Properties predicted by machine learning for known or invented materials (not simulated directly).

[ML-r²SCAN+rVV10] amorphous Ta63Zn37 oxide (remark: a learned potential made the glass): Young modulus = 93 GPa
[ML-r²SCAN+rVV10] amorphous Hf95Zr5 oxynitride with 34% N (remark: a learned potential made the glass): Young modulus = 164 GPa
[ML-r²SCAN+rVV10] a-(SnO2)0.551(ZnO)0.205(WO3)0.162(Ga2O3)0.081 (remark: a learned potential made the glass): Young modulus = 105 GPa
[ML-r²SCAN+rVV10] a-(Al2O3)0.71(Ta2O5)0.2(Ga2O3)0.09 (remark: a learned potential made the glass): Young modulus = 140 GPa
[ML-r²SCAN+rVV10] amorphous Si67Li16Na17 oxide (remark: a learned potential made the glass): Young modulus = 58 GPa
[ML-r²SCAN+rVV10] amorphous Al66Ta14Si12Y8 oxide (remark: a learned potential made the glass): Young modulus = 128 GPa
[ML-r²SCAN+rVV10] a-SiO0.461N1.026 (remark: a learned potential made the glass): Young modulus = 207 GPa
[ML-r²SCAN+rVV10] amorphous W50B41Ga9 oxynitride with 81% N (remark: a learned potential made the glass): Young modulus = 144 GPa
[ML-r²SCAN+rVV10] amorphous Sn69Al18W13 oxide (remark: a learned potential made the glass): Young modulus = 120 GPa
[ML-r²SCAN+rVV10] amorphous Hf40Si37Ta23 oxide (remark: a learned potential made the glass): Young modulus = 90 GPa
[ML-r²SCAN+rVV10] a-(SiO2)0.621(B2O3)0.255(Al2O3)0.124 (remark: a learned potential made the glass): Young modulus = 52.7 GPa
[ML-r²SCAN+rVV10] a-Ge22Sb9Se13S56 (at.%) (remark: a learned potential made the glass): Young modulus = 14.8 GPa
[ML-r2SCAN] Fe37Co37Al12P14 metallic glass (at.%) (remark: a learned potential made the glass; the modulus is about 15% above a fully relaxed glass's): Young modulus = 155 GPa
[ML-r²SCAN+rVV10] a-Zr0.34La0.31Mg0.24Hf0.11O0.48N0.75 (remark: a learned potential made the glass): Young modulus = 107 GPa
[ML-r²SCAN+rVV10] a-Ge20Si12Te11Se57 (at.%) (remark: a learned potential made the glass): Young modulus = 15.1 GPa
[ML-r2SCAN] Fe78Si5B17 metallic glass (at.%) (remark: a learned potential made the glass; the modulus is about 15% above a fully relaxed glass's): Young modulus = 170 GPa
[ML-r²SCAN+rVV10] a-(TiO2)0.581(ZrO2)0.344(La2O3)0.075 (remark: a learned potential made the glass): Young modulus = 120 GPa
[ML-r²SCAN+rVV10] a-Al11Sb25Te64 (at.%) (remark: a learned potential made the glass): Young modulus = 21.4 GPa
[ML-r²SCAN+rVV10] a-Ti19Ga16Se65 (at.%) (remark: a learned potential made the glass): Young modulus = 32.3 GPa
[ML-r²SCAN+rVV10] a-Al24Si20As20Se36 (at.%) (remark: a learned potential made the glass): Young modulus = 43.7 GPa
[ML-r²SCAN+rVV10] a-Sn5As44Te31Se20 (at.%) (remark: a learned potential made the glass): Young modulus = 19.5 GPa
[ML-r²SCAN+rVV10] a-Fe6Si33C50H11 (at.%, 2.309 g/cc) (remark: a learned potential made the glass): Young modulus = 188 GPa
[ML-r²SCAN+rVV10] amorphous Si32B30H38 at 2.415 g/cm³ (remark: a learned potential made the glass): Young modulus = 160 GPa
[ML-r²SCAN+rVV10] a-In0.58B0.42ON0.333 (remark: a learned potential made the glass): Young modulus = 95 GPa